* amorphous tantalum hafnium aluminum oxide (Ta0.65Hf0.26Al0.09O2.28): ML-r2SCAN+rVV10 (remark: a learned potential made the glass) density ρ 7.74 g/cm^3
* amorphous Zn49Ge31Hf20 oxide: ML-r2SCAN+rVV10 (remark: a learned potential made the glass) density ρ 6.11 g/cm^3
* a-S-Si-Ge-Te (33 at.% Si, 17 at.% Ge and 12 at.% Te, balance S): ML-r2SCAN+rVV10 (remark: a learned potential made the glass) density ρ 2.97 g/cm^3
* a-(Ge0.9Hf0.1)O2: ML-r2SCAN+rVV10 (remark: a learned potential made the glass) density ρ 4.11 g/cm^3
* amorphous silicon tungsten oxide (Si0.74W0.26O2.26): ML-r2SCAN+rVV10 (remark: a learned potential made the glass) density ρ 3.31 g/cm^3
* amorphous Mo-Si alloy (22 at.% Si, balance Mo): ML-r²SCAN (remark: a learned potential made the glass) density ρ 8.82 g/cm^3
* amorphous Co-Y-Hf alloy (21 at.% Y and 13 at.% Hf, balance Co): ML-r²SCAN (remark: a learned potential made the glass) density ρ 8.34 g/cm^3
* amorphous zinc hafnium tin indium oxide (Zn0.48Hf0.25Sn0.15In0.12O1.46): ML-r2SCAN+rVV10 (remark: a learned potential made the glass) density ρ 7.12 g/cm^3
* a-Ga-Ge-Te (30 at.% Ge and 12 at.% Te, balance Ga): ML-r2SCAN+rVV10 (remark: a learned potential made the glass) density ρ 5.46 g/cm^3
* amorphous bismuth zinc tin oxide (Bi0.62Zn0.24Sn0.14O1.45): ML-r2SCAN+rVV10 (remark: a learned potential made the glass) density ρ 7.78 g/cm^3
* a-Y25.2Hf13.6O53.9N7.3: ML-r2SCAN+rVV10 (remark: a learned potential made the glass) density ρ 6.67 g/cm^3
* amorphous tantalum lead aluminum oxide (Ta0.67Pb0.25Al0.08O2.045): ML-r2SCAN+rVV10 (remark: a learned potential made the glass) density ρ 7.57 g/cm^3
* amorphous Se42Si44S14: ML-r2SCAN+rVV10 (remark: a learned potential made the glass) density ρ 2.96 g/cm^3
* a-Se-Ge-Sb-Te (12 at.% Ge, 5 at.% Sb and 5 at.% Te, balance Se): ML-r2SCAN+rVV10 (remark: a learned potential made the glass) density ρ 4.43 g/cm^3
* a-Al-Hf-O (cation ratio Al:Hf = 96:4): ML-r2SCAN+rVV10 (remark: a learned potential made the glass) density ρ 3.54 g/cm^3
* amorphous gallium zirconium indium oxide (Ga0.38Zr0.34In0.28O1.67): ML-r2SCAN+rVV10 (remark: a learned potential made the glass) density ρ 5.74 g/cm^3